Machine-learning estimates for possibly hypothetical materials

At the ML-r2SCAN+rVV10 level, tetragonal InGaAs$_{2}$ (100) [zincblende (110)] grown on rhombohedral CaCN$_{2}$ (01-12) (remark: this method failed a lab check) shows a W$_{sep}$ of 0.58 J/m2.

According to ML-DFT-HSE06, CaO$_{6}$PtRu (P312) has an estimated band gap of 0.15 eV.

According to ML-r2SCAN+rVV10, amorphous B$_{2}$O$_{3}$-BaO (molar ratio 42.9:57.1) (remark: a learned potential made the glass) has a Young's modulus of 42.7 GPa.

According to ML-r2SCAN+rVV10 with HSE06 band edges, trigonal MgCl$_{2}$ (0001) on cubic Si (110), coincidence cell 3 has a VBM of the film relative to the substrate of -3.70 eV.

According to ML-r2SCAN+rVV10, amorphous Al$_{2}$O$_{3}$-SrO-SiO$_{2}$ (molar ratio 38.9:52.8:8.3) (remark: a learned potential made the glass) has a gravimetric density of 3.56 g/cm^3.

At the ML-DFT-r2SCAN level, the (01-12) surface of Ba2Sr2GaCo6P (R-3m) shows a surface energy γ of 0.72 J/m2.

According to ML-r2SCAN+rVV10, the Ir (111)/1L-α-In$_{2}$Se$_{3}$ (octahedral In down) junction has an unrelaxed work of adhesion of 1.65 J/m2.

At the ML-DFT-r2SCAN level, the Zn_Hf–Hf_Zn double antisite in Hf$_{4}$OZn$_{2}$ (C2/m) (charge: 0) shows an energy required to interchange two atoms on nearby lattice sites of 2.57 eV.

At the ML-r2SCAN+rVV10 with HSE06 band edges level, the interface between Ni (001) and rock salt-structured KCl (110) shows an E$_{c}$ − E$_{F}$ at the interface of 2.26 eV.

At the ML-r2SCAN+rVV10 level, amorphous TiO$_{2}$-Al$_{2}$O$_{3}$-La$_{2}$O$_{3}$-Ga$_{2}$O$_{3}$ (molar ratio 48.5:19.7:15.9:15.9) (remark: a learned potential made the glass) shows a Young's modulus of 108 GPa.

According to ML-DFT-r2SCAN, a (0 0 1)-oriented Bi$_{3}$Ir$_{3}$TiZr$_{2}$ surface (I-4m2) has a VBM depth below vacuum of 3.91 eV.

According to ML-DFT-r2SCAN, a neutral iodine-site vacancy (V$_\text{I}$) in Ag$_{4}$Al$_{3}$Ge$_{3}$IO$_{12}$ (Amm2) (iodine-rich environment) has an E$_{form}$ of 2.55 eV.

According to ML-DFT-r2SCAN, a NbPt$_{2}$/GaAs (110) Schottky junction has an interfacial energy γ of 1.02 J/m2.

According to an ML model of a dielectric-dependent hybrid + spin-orbit coupling, the NaTaO$_{3}$/Sr$_{0.5}$Ca$_{0.5}$Sn$_{0.75}$Ge$_{0.25}$O$_{3}$ interface, (001) orientation, at the in-plane lattice constant of AgSbO$_{3}$ (remark: this method failed a lab check) has a CBM of the second layer relative to the first layer of -0.05 eV.

According to ML-DFT-HSE06, Th3TiBi2As2 (P-62m) has an estimated band gap of 0.00 eV.

According to ML-r2SCAN+rVV10, bilayer CrSBr (remark: this method failed a lab check) has a work of separation W$_{sep}$ of 0.239 J/m2.